Machine-learning estimates, not calculations

| crystal | symmetry | system | functional | result |
|---|---|---|---|---|
| monoclinic HfO2 | P21/c | Lu on Hf's site next to N on O's site | surrogate HSE | pair binding energy for Lu_Hf′ + N_O••••• → (Lu_Hf–N_O)•••• (energy cost of separating the pair) 1.4 eV |
| 4H-SiC | P63mc | P on C's site next to Sb on C's site | ML-estimated HSE | pair binding energy for P_C• + Sb_C• → (P_C–Sb_C)•• (energy cost of separating the pair) -0.57 eV |
| monoclinic InGaZnO₄ | P2/m | Ti_Ga–Beᵢ center, chemically ordered alloy | ML-HSE | pair binding energy for neutral pair from neutral constituents (energy cost of separating the pair) -0.69 eV |
| GaAs | - | B_Ga–Ti_Ga center | ML-predicted HSE | pair binding energy for neutral pair from neutral constituents (energy cost of separating the pair) 0.04 eV |
| monoclinic ordered Hf₀.₅Zr₀.₅O₂ | Pc | Sc_Hf–Y_Zr center, chemically ordered alloy | ML-estimated HSE | pair binding energy for Sc_Hf× + Y_Zr× → (Sc_Hf–Y_Zr)× (energy cost of separating the pair) 0.87 eV |
| GaP | - | Sn_Ga–Fᵢ center | ML-estimated HSE | pair binding energy for Fermi energy at the valence band edge (energy cost of separating the pair) -0.31 eV |
| GaN | - | Li_Ga–Feᵢ center | estimated HSE | pair binding energy for Li_Ga× + Feᵢ•• → (Li_Ga–Feᵢ)•• (energy cost of separating the pair) 3.14 eV |
| 2H-WSe₂ | - | V_Se–Mnᵢ center | surrogate HSE | pair binding energy for V_Se′ + Mnᵢ• → (V_Se–Mnᵢ)× (energy cost of separating the pair) 2.11 eV |
| α-Al2O3 | R-3c | Cu on Al's site next to interstitial Na | ML-estimated HSE | pair binding energy for Cu_Al′ + Naᵢ• → (Cu_Al–Naᵢ)× (energy cost of separating the pair) 0.93 eV |
| Si | - | Hᵢ–Liᵢ center | estimated HSE | pair binding energy for neutral pair from neutral constituents (energy cost of separating the pair) 1.59 eV |
| cubic Sc₂O₃ | Ia3̄ | Ta_Sc–Nᵢ center | ML-HSE | pair binding energy for neutral pair from neutral constituents (energy cost of separating the pair) 4.18 eV |
| orthorhombic Si₂N₂O | Cmc2₁ | As_O–Zr_Si center | ML-estimated HSE | pair binding energy for Fermi energy at the conduction band edge (energy cost of separating the pair) -1 eV |
| alpha-quartz GeO₂ | P3₁21 | Fe_Ge–Se_O center | ML-predicted HSE | pair binding energy for Fe_Ge× + Se_O× → (Fe_Ge–Se_O)× (energy cost of separating the pair) 0.75 eV |
| ZnTe | - | Cd_Zn–Cu_Zn center | surrogate HSE | pair binding energy for neutral pair from neutral constituents (energy cost of separating the pair) 0.07 eV |
| hexagonal La2O3 | P-3m1 | Sc on La's site next to Si on La's site | ML-HSE | pair binding energy for neutral pair from neutral constituents (energy cost of separating the pair) 0.16 eV |
| zinc-blende ZnS | F-43m | Re on Zn's site next to interstitial C | ML-estimated HSE | pair binding energy for Fermi energy at the valence band edge (energy cost of separating the pair) -1.29 eV |
| monoclinic ZrO₂ | - | W_Zr–Zn_Zr center | ML-HSE | pair binding energy for W_Zr× + Zn_Zr′′ → (W_Zr–Zn_Zr)′′ (energy cost of separating the pair) 0.18 eV |
| monoclinic Ga₂O₃ | - | I_O–Fᵢ center | ML-estimated HSE | pair binding energy for I_O• + Fᵢ× → (I_O–Fᵢ)• (energy cost of separating the pair) 0.8 eV |
| GaSb | - | Ga_Sb–N_Sb center | surrogate HSE | pair binding energy for Fermi energy at the conduction band edge (energy cost of separating the pair) 0.13 eV |
| alpha-quartz SiO2 | P3221 | Fe on Si's site next to Ga on Si's site | ML-estimated HSE | pair binding energy for Fe_Si′ + Ga_Si′ → (Fe_Si–Ga_Si)′′ (energy cost of separating the pair) -1.11 eV |
| cubic BAs | F-43m | interstitial Na next to interstitial Na | surrogate HSE | pair binding energy for Fermi energy at the valence band edge (energy cost of separating the pair) -0.3 eV |
| ZnO | - | V_Zn–Fᵢ center | ML-estimated HSE | pair binding energy for V_Zn′′ + Fᵢ′ → (V_Zn–Fᵢ)′′′ (energy cost of separating the pair) -0.49 eV |
| wurtzite BeO | P63mc | N on O's site next to a vacancy of O | ML-predicted HSE | pair binding energy for N_O′ + V_O′′ → (N_O–V_O)′′′ (energy cost of separating the pair) -0.86 eV |
| diamond (C) | - | Pt_C–Sn_C center | ML-HSE | pair binding energy for Pt_C• + Sn_C× → (Pt_C–Sn_C)• (energy cost of separating the pair) 1.04 eV |
| AlN | - | Na_Al–Sc_Al center | ML-HSE | pair binding energy for neutral pair from neutral constituents (energy cost of separating the pair) 0.14 eV |
| hexagonal BN | - | Clᵢ–Hᵢ center | ML-HSE | pair binding energy for neutral pair from neutral constituents (energy cost of separating the pair) 3.96 eV |
| rhombohedral perovskite LaAlO₃ | - | Be_La–Naᵢ center | ML-estimated HSE | pair binding energy for Fermi energy at the conduction band edge (energy cost of separating the pair) 1.43 eV |
| 2H-MoS₂ | P6₃/mmc | Ba_Mo–Hᵢ center | ML-HSE | pair binding energy for Ba_Mo′ + Hᵢ• → (Ba_Mo–Hᵢ)× (energy cost of separating the pair) 1.17 eV |
| MgO | - | Mn_Mg–Ti_Mg center | estimated HSE | pair binding energy for Fermi energy at the valence band edge (energy cost of separating the pair) -1.84 eV |
| Ge | - | Sn_Ge–Kᵢ center | ML-HSE | pair binding energy for Fermi energy at the valence band edge (energy cost of separating the pair) 0.06 eV |
| β-Si₃N₄ | P6₃/m | Sc_Si–Oᵢ center | surrogate HSE | pair binding energy for Fermi energy at the conduction band edge (energy cost of separating the pair) -0.44 eV |
| 2H-WS2 | P63/mmc | As on S's site next to P on W's site | ML-HSE | pair binding energy for As_S× + P_W′ → (As_S–P_W)′ (energy cost of separating the pair) 0.26 eV |